These calculated values have been blurred a little, so none is exact

According to approximate r2SCAN, Br(i) [+1] in bulk 2H-WSe2 has an energy barrier for diffusion (excluding formation) (within the (0 0 1) plane) of 0.25 eV.
At the approximate r2SCAN level, Zr_Ga–V_Ga pair in the -2 charge state in GaN [P63mc] (wurtzite) shows a kinetic barrier to long-range diffusion (in all three dimensions) of 2.66 eV.
At the approximate r2SCAN level, Ta(i)(+2) in bulk hexagonal BN (unpaired electrons: 3) shows a migration barrier (within the (0 0 1) plane) of 1.67 eV.
At the approximate r2SCAN level, Li_int, q = +1 in GaSb (zinc-blende) shows a diffusion barrier (in all three dimensions) of 0.24 eV.
According to approximate r2SCAN, cadmium hopping via vacancies in CaF2 [Fm-3m] (fluorite-type, on Ca's site, paired with a vacancy of Ca, charge -2) has a migration barrier (in all three dimensions) of 2.65 eV.
At the approximate HSE06 level, H(i) in charge state -1 in Si3N4 [P63/m] (β-phase) shows a migration barrier (along [0 0 1]) of 1 eV.
According to approximate r2SCAN, Te_Si + V_Si complex, q = 0 in 3C-SiC (remark: r2SCAN's barrier changed by +0.47 eV from the smaller supercell to the larger, so it may not be converged in the cell's size; The program warned of excitonic_instability at the lowest form or on the highest hop, so an electronic state may not be the lowest; At the highest saddle the closed shell isn't the lowest electronic state) has a long-range migration barrier (in all three dimensions) of 5.76 eV.
According to approximate r2SCAN, diffusing Na interstitials carrying total charge +1 in germanium has a migration barrier (in all three dimensions) of 0.36 eV.
According to approximate r2SCAN, the -1 state of the interstitial F atom in InGaAs2 [P-4m2] (ordered zinc-blende) (remark: The lowest form's or the saddle's largest moves, in the smaller cell and then in HSE06, add up to over 0.8 Å, so HSE06's value is less sure) has a long-range migration barrier (within the (0 0 1) plane) of 0.74 eV.